ML estimates for real and hypothetical materials (not simulated directly)

Task: estimate the ML-DFT-r2SCAN result for orthorhombic intermetallic YRh$_6$V$_5$ [Immm, No. 71].
Answer: ħω_p 2.3 eV

Q: What does ML-r²SCAN+rVV10 with HSE06 band edges give for a BaH$_2$ (100) [Pnma]/Ag$_2$SO$_4$ (111) [Fddd] junction?
A: The VBO (BaH$_2$ − Ag$_2$SO$_4$) is 1.1 eV.

Q: What does ML-r²SCAN+rVV10 with HSE06 band edges give for a CdSiAs$_2$ (110) [I$\bar{4}$2d]/SrN$_2$O$_6$ (111) [Pa$\bar{3}$] junction?
A: The VBO (CdSiAs$_2$ − SrN$_2$O$_6$) is 4.7 eV.

Q: What does ML-DFT-r2SCAN give for trigonal intermetallic Y$_5$Co$_2$Rh [P3m1, No. 156]?
A: The bulk modulus is 56 GPa.